orthorhombic BaSi6O8 (Imm2), oxygen vacancy (V_O) | ML-r2SCAN with HSE06 band edges (remark: further charges may be stable) | trap level Et − Ev (+1/0) 1.2 eV
tetragonal ZrNi6Ga (113) surface (P4/mmm) | an ML model of the study of adsorption in HSE06+D4 (starting from r2SCAN's structures) | E_ads(H) from HSE06+D4 -1.1 eV
cubic Pr3SbSe3 (I4_132) | ML-r2SCAN+rVV10 | mh 0.7 mₑ
cubic Mg4Ti3Sn3Pt15Rh4 (F-43m) | ML-r²SCAN | bulk modulus 198 GPa
cubic La2Sn2O7 (Fd-3m) | ML-r²SCAN | estimated bandgap energy 3.4 eV
Hf0.59W0.23Ba0.18O0.82N0.82 glass | ML-r2SCAN with HSE06's shift (remark: a learned potential made the glass; this method failed a lab check) | estimated band gap energy by the Tauc method 3.1 eV
monoclinic CaYScTe4 (100) surface (P2/m), from the bulk band edges | ML-HSE | ionization potential 4.7 eV
tetragonal ordered Cd0.25Mg0.75Te (P-4m2), substitutional lithium on the cadmium site (Li_Cd), in the growth that favours it most | ML-r2SCAN+rVV10 with HSE06 band edges (remark: further charges may be stable) | defect formation energy at mid-gap 0.1 eV